{"formula": "YSc2Ir9", "sg": "R-3m", "xc": "ML-DFT (r2SCAN)", "E_f [eV atom⁻¹]": -0.6}
{"formula": "NiAuMg2(10-10) surface", "sg": "P-3m1", "xc": "ML-DFT (r2SCAN)", "work function φ [eV]": 3.7}
{"formula": "MgCoGe2O6", "sg": "P-1", "xc": "ML-hybrid DFT (HSE06)", "electronic dielectric constant": 3.4}
{"formula": "Bi4TeS5", "sg": "Cm", "xc": "ML-r2SCAN+rVV10", "E_f [eV atom⁻¹]": -0.4}
{"formula": "C16H14N2O5(010) surface", "sg": "P-1", "case": "from the bulk band edges", "xc": "ML-hybrid DFT (HSE06)", "ionization potential [eV]": 5.9}
{"formula": "Ti5Si4 (001) [P4_12_12]/BaO (100) [Fm-3m] interface", "xc": "ML-r2SCAN+rVV10 with HSE06 band edges", "remark": "this method failed a lab check", "electron barrier height [eV]": 0.2}
{"formula": "V2W3(107) surface", "sg": "I4/mmm", "xc": "ML-DFT (r2SCAN)", "work function φ [eV]": 4.5}
{"formula": "Ti2CSe2(01-12) surface", "sg": "P-3m1", "xc": "ML-DFT (r2SCAN)", "r2SCAN-calculated adsorption energy E_ads for CO [eV]": -1.0}
{"formula": "ordered Sr0.25Ca0.75Mg3Zn", "sg": "P6_3/mmc", "xc": "ML-DFT (r2SCAN)", "ωp [eV]": 3.8}
{"formula": "Ga13Ge2(-211) surface", "sg": "P-1", "xc": "ML-r2SCAN+rVV10", "work function φ [eV]": 4.3}
{"formula": "Ca8La24Al3Ga", "sg": "Pmm2", "xc": "ML-DFT (r2SCAN)", "bulk elastic modulus [GPa]": 25}
{"formula": "YVCo2Sb2", "sg": "Pmn21", "case": "Y migration by the vacancy mechanism, charge: 2, path: the easiest", "xc": "ML-HSE06 on a learned potential's paths", "Em [eV]": 2.1}
{"formula": "melt-quenched amorphous SiScON (35.5 at.% Si, 1.9 at.% Sc, 40.1 at.% O and 22.5 at.% N)", "xc": "an ML model of a learned potential", "density [g/cm³]": 2.6}
{"formula": "melt-quenched amorphous calcium zirconium hafnium oxide (Zr/(Ca+Zr+Hf) = 0.33, Hf/(Ca+Zr+Hf) = 0.13)", "xc": "ML-r2SCAN+rVV10", "remark": "a learned potential made the glass", "per-atom formation energy [eV atom⁻¹]": -3.5}
{"formula": "Ba3Li6Hf2ZrN8", "sg": "P1", "xc": "ML-DFT (r2SCAN)", "electronic dielectric constant": 5.7}
{"formula": "Cs4H2Te", "sg": "Cmmm", "xc": "ML-hybrid DFT (HSE06)", "predicted bandgap [eV]": 2.8}